Estimates for ideal, clean interfaces

Q: What does ML-r2SCAN+rVV10 give for P63/mmc MnBi(10-10) on Fm-3m LaH2(111)?
A: The work of separation per unit area is 1.3 J/m^2.

Q: What does ML-r2SCAN+rVV10 give for Ag(110) [Fm-3m] covered by TiSb2(110) [I4/mcm]?
A: The work of separation per unit area is 1.7 J/m^2.

Q: What does ML-r2SCAN+rVV10 give for PrPt2(110) [Fd-3m] covered by Hf5Ge3(10-10) [P63/mcm]?
A: The work of separation per unit area is 4.3 J/m^2.

Q: What does ML-r2SCAN+rVV10 give for KCl(110) [Fm-3m] covered by GaN(110) [F-43m]?
A: The work of separation per unit area is 0.7 J/m^2.

Task: estimate the ML-r2SCAN+rVV10 result for ZnCl2(100) [Pna21] covered by NaCl(100) [Fm-3m].
Answer: work of separation per unit area 0.4 J/m^2

Task: estimate the ML-r2SCAN+rVV10 result for Im-3m Mo(110) on Pmmn Ag3Sn(100).
Answer: work of separation per unit area 3.2 J/m^2

Q: What does ML-r2SCAN+rVV10 give for Ca2PI(0001) [R-3m] covered by Bi2Te3(0001) [R-3m]?
A: The work of separation per unit area is 0.2 J/m^2.

Q: What does ML-r2SCAN+rVV10 give for Si2CN4(100) [Aea2] covered by Li2ZrF6(10-10) [P-31m]?
A: The work of separation per unit area is 1 J/m^2.

Task: estimate the ML-r2SCAN+rVV10 result for the Ga2O3(11−20) (corundum type)–Zr(0001) interface (remark: this method failed a lab check: a work of adhesion's change between two substrates).
Answer: interface separation energy 4 J/m^2

Q: What does ML-r2SCAN+rVV10 give for Pd2Ge(10-10) [P-62m] covered by ThN(100) [Fm-3m]?
A: The work of separation per unit area is 2.7 J/m^2.

Q: What does ML-r2SCAN+rVV10 give for the rock salt-structured NaCl(110)–Pt(111) interface (remark: this method failed a lab check: a work of adhesion's change between two substrates)?
A: The interface separation energy is 0.7 J/m^2.

Q: What does ML-r2SCAN+rVV10 give for TiNb3O6(10-11) [R-3] covered by NiSi2(110) [Fm-3m] (remark: this method failed a lab check: work of separation)?
A: The work of separation per unit area is 1.2 J/m^2.

Task: estimate the ML-r2SCAN+rVV10 result for LaMg3(111) [Fm-3m] covered by ZrMo2(111) [Fd-3m].
Answer: work of separation per unit area 3.6 J/m^2

Task: estimate the ML-r2SCAN+rVV10 result for TaAs(001) [I41md] covered by Y2C(10-14) [R-3m].
Answer: work of separation per unit area 2.7 J/m^2

Q: What does ML-r2SCAN+rVV10 give for CuAlTe2(001) [I-42d] covered by ZrSiO4(110) [I41/amd]?
A: The work of separation per unit area is 0.2 J/m^2.

Q: What does ML-r2SCAN+rVV10 give for P4/nmm HfSiS(001) on Fm-3m Co2FeGa(111)?
A: The work of separation per unit area is 1.9 J/m^2.